Estimated by a model fitted to DFT

[ML-r²SCAN+rVV10] Pd(001)/LiGaO₂(010) interface (remark: this method failed a lab check: a work of adhesion's change between two substrates): W_sep = 1.49 J/m²
[ML-r²SCAN+rVV10] Fd-3m Si(110) on Fm-3m RbCl(110): W_sep = 0.34 J/m²